| Formula | Symmetry | Theory | Absorption coefficient at 589 nm from direct transitions [per μm] |
|---|---|---|---|
| trigonal Ba1 Ga4 O8 Sr1 | No. 162 | ML-r2SCAN shifted to the HSE06 gap | 0.0 |